Machine-learning estimates (not first-principles results).

ML-DFT (r2SCAN) run on Mn solute in Pt at 600 K finished: GB segregation free energy = 0.09 eV
ML-DFT (r2SCAN) run on Ru solute in Mo at 800 K finished: GB segregation free energy = -0.93 eV
ML-DFT (r2SCAN) run on Ge solute in Cu at 500 K finished: GB segregation free energy = -0.39 eV
ML-DFT (r2SCAN) run on Zr in Ti at 700 K finished: GB segregation free energy = -0.16 eV
ML-DFT (r2SCAN) run on Li in Rh at 550 K finished: GB segregation free energy = -0.28 eV
ML-DFT (r2SCAN) run on F solute in Cu at 400 K finished: GB segregation free energy = -1.01 eV
ML-DFT (r2SCAN) run on W solute in Pd at 800 K finished: GB segregation free energy = -0.15 eV
ML-DFT (r2SCAN) run on Sn in Ta at 600 K finished: GB segregation free energy = -0.44 eV
ML-DFT (r2SCAN) run on Sn solute in Pd at 600 K finished: GB segregation free energy = -0.24 eV
ML-DFT (r2SCAN) run on Cl solute in Al at 750 K finished: GB segregation free energy = -1.40 eV
ML-DFT (r2SCAN) run on S solute in W at 600 K finished: GB segregation free energy = -2.93 eV
ML-DFT (r2SCAN) run on Ta solute in Au at 550 K finished: GB segregation free energy = -0.16 eV
ML-DFT (r2SCAN) run on Sn in hcp Co at 500 K finished: GB segregation free energy = -0.57 eV
ML-DFT (r2SCAN) run on Be solute in Ni at 450 K finished: GB segregation free energy = -0.39 eV
ML-DFT (r2SCAN) run on Hg solute in W at 650 K finished: GB segregation free energy = -1.76 eV
ML-DFT (r2SCAN) run on Cl solute in Mo at 450 K finished: GB segregation free energy = -2.27 eV
ML-DFT (r2SCAN) run on W in Ta at 700 K finished: GB segregation free energy = -0.13 eV
ML-DFT (r2SCAN) run on Tc solute in Ti at 600 K finished: GB segregation free energy = -0.44 eV
ML-DFT (r2SCAN) run on Zn solute in Ag at 750 K finished: GB segregation free energy = -0.14 eV
ML-DFT (r2SCAN) run on Tl solute in Cu at 400 K finished: GB segregation free energy = -0.77 eV
ML-DFT (r2SCAN) run on Sb solute in Ag at 900 K finished: GB segregation free energy = -0.15 eV
ML-DFT (r2SCAN) run on In solute in Ru at 600 K finished: GB segregation free energy = -0.74 eV
ML-DFT (r2SCAN) run on Hf solute in Co at 800 K finished: GB segregation free energy = -0.75 eV
ML-DFT (r2SCAN) run on Ti solute in Pt at 900 K finished: GB segregation free energy = 0.04 eV
ML-DFT (r2SCAN) run on Mg solute in Ta at 600 K finished: GB segregation free energy = -0.64 eV
ML-DFT (r2SCAN) run on Sb-doped hcp-Co at 550 K finished: GB segregation free energy = -0.60 eV
ML-DFT (r2SCAN) run on Li in hcp Co at 600 K finished: GB segregation free energy = -0.20 eV
ML-DFT (r2SCAN) run on Hg solute in Al at 450 K finished: GB segregation free energy = -0.45 eV
ML-DFT (r2SCAN) run on Cd in Mo at 850 K finished: GB segregation free energy = -0.97 eV
ML-DFT (r2SCAN) run on Ta in Al at 600 K finished: GB segregation free energy = -0.31 eV
ML-DFT (r2SCAN) run on Tl solute in Ni at 400 K finished: GB segregation free energy = -0.99 eV